Compound	Functional	Remark	Schottky barrier to the conduction band [eV]
ZrMo2/indium phosphide (100) interface	ML-r2SCAN with HSE06 band edges	this method failed a lab check	0.28
AuPb3/diamond(111) interface	ML-r2SCAN with HSE06 band edges	this method failed a lab check	4.03
vanadium aluminum carbide/AlGaSb2(001) interface	ML-r2SCAN with HSE06 band edges	this method failed a lab check	0.42
YNi3/aluminum arsenide (001) interface	ML-r2SCAN with HSE06 band edges	this method failed a lab check	0.54